ML estimates for possibly hypothetical materials.

compound & space group & method & intraband plasma frequency [eV] \\
\hline
Ga3CrCa3Ge2 & #189 & ML-r²SCAN & 2.72 \\